Estimates, from a fitted model

B2Ni3U has an ML-estimated atomic volume of 11.21 Å³.
Keep in mind that the ML-estimated atomic volume Ω of orthorhombic Mg2ThPd3Se6 [Fmmm, No. 69] is 22 Å³.